Surrogate-model predictions

1. ZnO [P63mc], migration of interstitial carbon, wurtzite, charge 0: estimated HSE06 rate-limiting migration barrier 1.67 eV
2. zinc-blende InP, interstitially diffusing W [+6]: ML-predicted HSE06 activation energy for migration 2.68 eV
3. ZnS, interstitial Br atoms carrying total charge +1, zinc-blende: ML-predicted HSE06 kinetic barrier to long-range diffusion 0.73 eV
4. La2O3 [P-3m1], interstitial Br [+3], hexagonal: ML-HSE06 migration barrier 1.82 eV
5. germanium, diffusing Hf interstitials in charge state 0: ML-estimated r2SCAN migration enthalpy 1.75 eV
6. ZnSe, vacancy-assisted Hf on Zn sites (with V_Zn), q = -1, zinc-blende: ML-r2SCAN migration barrier 1.65 eV
7. hafnon, HfSiO4, 0 state of the Ta interstitial: ML-r2SCAN hopping barrier for long-range diffusion 0.66 eV
8. YOF [R-3m], vacancy-assisted Ta on Y sites (with V_Y) in the -1 charge state, rhombohedral: ML-predicted r2SCAN migration barrier 3.45 eV